Output of a DFT surrogate (not calculations):

Task: estimate the ML-r²SCAN result for Bi in W at 400 K.
Answer: grain boundary segregation free energy -2.3 eV